Values estimated by a neural network for real and hypothetical materials:

With ML-r²SCAN+rVV10, we obtain for cubic ZnFe2O4(100)/cubic CuI(110) (remark: this method failed a lab check) a W_sep of 0.81 J m-2.

With ML-r²SCAN+rVV10, we obtain for tetragonal Ta3B2(100)/cubic Ge(100) (remark: this method failed a lab check) a W_sep of 3.50 J m-2.

With ML-r²SCAN+rVV10, we obtain for rhombohedral MgCN2(11-20)/orthorhombic BaZnOS(010) (remark: this method failed a lab check) a W_sep of 0.54 J m-2.

With ML-r²SCAN+rVV10, we obtain for orthorhombic MgTi2O5(001)/orthorhombic CdP2(100) (remark: this method failed a lab check) a W_sep of 0.67 J m-2.

Calculations on orthorhombic Ni3B(001)/zircon-type ZrSiO4(100) with ML-r²SCAN+rVV10 (remark: this method failed a lab check) yield a W_sep of 1.40 J m-2.

With ML-r²SCAN+rVV10, we obtain for monoclinic SrGa4O7(100)/A-type Sc2O3(01-11) (remark: this method failed a lab check) a W_sep of 1.97 J m-2.

With ML-r²SCAN+rVV10, we obtain for orthorhombic CoB(110)/cubic PbS(100) (remark: this method failed a lab check) a W_sep of 1.66 J m-2.

Calculations on NaCl-type NaH(100)/trigonal MgBr2(0001), fit 2 with ML-r²SCAN+rVV10 (remark: this method failed a lab check) yield a W_sep of 0.15 J m-2.